Surrogate-model predictions

At the estimated HSE06 level, the first-neighbour pair formed by Mo on the W sublattice and Zr occupying one W site in 2H-WS2 [P63/mmc] shows a binding energy (attraction positive) for Mo_W(0) + Zr_W(-1) → Mo_W–Zr_W(-1) of -0.08 eV.
At the ML-r2SCAN level, He atom at an interstitial site, q = +2 in InGaAs2 (ordered zinc-blende) shows a migration barrier of 0.66 eV.